Estimated by a model fitted to DFT

compound  functional  remark  work of separation [J/m²]
film of ScAs (100) on PrOI (001)  ML-r2SCAN+rVV10  this method failed a lab check: work of separation  0.2
film of W2C (101) on Ti5Si4 (100)  ML-r2SCAN+rVV10  -  4.87
film of AlB2-type YSi2 (10-11) on hexagonal Co (10-10)  ML-r2SCAN+rVV10  -  3.23
P6/mmm MgB2(10-10) on I-42d ZnSnSb2(101)  ML-r2SCAN+rVV10  this method failed a lab check: work of separation  1.59